{"formula": "Mg2 N3 Tc1", "sg": "No. 2", "case": "native nitrogen interstitial", "xc": "ML-r2SCAN with HSE06 band edges", "remark": "further charges may be stable", "(0/-1) defect level above the top of the valence band [eV]": 1.13}